Values estimated by a neural network (not calculations):

[ML-r²SCAN] platinum, P as a dilute alloying solute: solution enthalpy referenced to the pure solute element = 0.4 eV
[ML-HSE06 + SOC] Si0.125Ge0.875/Si0.9375Sn0.0625 on Ge(110) (remark: this method failed a lab check): valence-band edge of Si0.125Ge0.875 above that of Si0.9375Sn0.0625 = 0.4 eV
[ML-r2SCAN with HSE06's shift] a-Ge0.4As0.46Sb0.14 (remark: a learned potential made the glass; this method failed a lab check): predicted Tauc gap energy ET = 0.4 eV
[ML-r2SCAN+rVV10] amorphous As59S10Se31 (remark: a learned potential made the glass): energy of formation ΔEf = 0.0 eV per atom